Machine-learning estimates for real and hypothetical materials (not calculations):

Task: estimate the ML-r²SCAN+rVV10 result for the (0001) surface of hexagonal KYTe₂ (No. 194).
Answer: valence band maximum below the vacuum level 1.91 eV

Task: estimate the ML-r²SCAN and r²SCAN+rVV10 result for orthorhombic BaLaAgSeS₂ (No. 63).
Answer: ε(0) 14.1

Q: What does ML-r2SCAN give for rhombohedral Mg₃NiAl (No. 160)?
A: The predicted bandgap is 0.00 eV.

Q: What does ML-HSE06 give for amorphous Y–Ge–La–O (17.4 at.% Y, 11.3 at.% Ge, 9.1 at.% La and 62.3 at.% O) (remark: a learned potential made the glass)?
A: The predicted bandgap energy with band tails included is 5.00 eV.

Task: estimate the ML-r²SCAN with HSE06 band edges result for HfSn on GaN(10-10) (remark: this method failed a lab check).
Answer: Schottky barrier height for electrons 0.51 eV

Q: What does ML-r²SCAN+rVV10 give for the (2-1-14) surface of trigonal Ni₃W₄O₈Br₆ (No. 149)?
A: The surface energy per unit area is 0.87 J m⁻².

Q: What does ML-r²SCAN with HSE06 band edges give for a cesium monovacancy in hexagonal CsTeO₂ (No. 194) (defect formation energy minimized over growth conditions) (remark: further charges may be stable)?
A: The defect formation energy E^f for a mid-gap Fermi level is 0.60 eV.

Q: What does ML-r2SCAN give for the amorphous ZrO₂–crystalline ZrAlN₂ interface, interfacial oxygen 7 nm⁻² (remark: a learned potential made the glass; this method failed a lab check)?
A: The Φm,eff is 4.70 eV.

Q: What does an ML model of a dielectric-dependent hybrid+SOC give for a SrHf₀.₅Sn₀.₅O₃/BaTi₀.₂₅Ge₀.₇₅O₃ heterostructure on a (001) BaSnO₃ substrate (remark: this method failed a lab check)?
A: The Ev(SrHf₀.₅Sn₀.₅O₃) - Ev(BaTi₀.₂₅Ge₀.₇₅O₃) is -0.83 eV.

Task: estimate the ML-r2SCAN result for Ti3Mn2Al (P21/m).
Answer: plasma energy 2.11 eV

Q: What does ML-r2SCAN give for the (0001) surface of hexagonal LaSi₂ (No. 191)?
A: The E_vac − EF is 4.35 eV.

Q: What does ML-r2SCAN give for WTiSi glass (atomic ratio W:Ti:Si = 78:11:11) (remark: a learned potential made the glass)?
A: The formation energy per atom (E_form) is 0.24 eV/atom.

Q: What does ML-r2SCAN give for crystalline Y3HfC4 on amorphous Al2O3 (remark: a learned potential made the glass; this method failed a lab check)?
A: The Φm,eff is 3.48 eV.

Q: What does ML-HSE06 give for trigonal Ra₂Ca₄SiW₂O₁₂ (No. 164)?
A: The clamped-ion dielectric permittivity ε(∞) is 4.26.

Q: What does ML-r2SCAN give for the (310) surface of Al5Ru (C2/m)?
A: The E_vac − EF is 4.30 eV.

Q: What does ML-r2SCAN give for BaSbF5 (C2/c)?
A: The bulk modulus B is 34.0 GPa.